Estimated by a model fitted to DFT

Cr3C2(001) (Pnma) on top of Sc2Si2O7(110) (C2/m) / ML-r2SCAN+rVV10 (remark: this method failed a lab check: work of separation) / separation work: 1.57 J/m2